Estimated by a model fitted to DFT

P63/mmc V2GaC(0001) on P6/mmm YSi2(10-11) was studied in ML-predicted r2SCAN+rVV10, where its work of separation equals 3.7 J/m².
hexagonal V2GaC(0001) grown on cubic Ag(111) was studied in ML-predicted r2SCAN+rVV10, where its work of separation equals 3.56 J/m².
cubic HoRh(110) grown on tetragonal Ti5Si4(101) was studied in ML-predicted r2SCAN+rVV10, where its work of separation equals 3.09 J/m².
the interface between Ce(111) and layered boron nitride-structured BN(0001) was studied in ML-predicted r2SCAN+rVV10 (remark: this method failed its lab check), where its work of separation equals 0.33 J/m².
Within ML-predicted r2SCAN+rVV10, Fm-3m Pb(111) on F-43m CdTe(111)B (remark: this method failed a lab check: work of separation) is found to have a work of separation of 0.67 J/m².
Within ML-predicted r2SCAN+rVV10, Fm-3m Rh(110) on P4/nmm LaCuOS(101) (remark: this method failed a lab check: work of separation) is found to have a work of separation of 2.14 J/m².
Fd-3m ZrW2(100) on Fd-3m Bi2Ru2O7(111) was studied in ML-predicted r2SCAN+rVV10, where its work of separation equals 4.42 J/m².
hexagonal Nb3S4(10-10) grown on tetragonal SrS2(112) was studied in ML-predicted r2SCAN+rVV10 (remark: this method failed a lab check: work of separation), where its work of separation equals 1.32 J/m².
hexagonal Ti2GaN(0001) grown on hexagonal Zr2InN(0001) was studied in ML-predicted r2SCAN+rVV10, where its work of separation equals 4.24 J/m².
Within ML-predicted r2SCAN+rVV10, P63/mmc Ti2AlC(0001) on P42/mnm IrO2(101) is found to have a work of separation of 6.42 J/m².
orthorhombic PtGe(001) grown on cubic HfW2(100) was studied in ML-predicted r2SCAN+rVV10, where its work of separation equals 4.36 J/m².
I4/mcm Pt3Ge(211) on P4/mmm TaRu(101) was studied in ML-predicted r2SCAN+rVV10, where its work of separation equals 4.61 J/m².
Within ML-predicted r2SCAN+rVV10, I4/mmm In(001) on Cmcm YSi(111) is found to have a work of separation of 1.37 J/m².
hexagonal MgB2(10-10) grown on tetragonal Mo2B(211) was studied in ML-predicted r2SCAN+rVV10, where its work of separation equals 5.24 J/m².
Within ML-predicted r2SCAN+rVV10, cubic NbRh3(100) grown on trigonal SiTe2(0001) is found to have a work of separation of 2.81 J/m².
orthorhombic NiSb2(010) grown on tetragonal BaWO4(101) was studied in ML-predicted r2SCAN+rVV10 (remark: this method failed a lab check: work of separation), where its work of separation equals 0.36 J/m².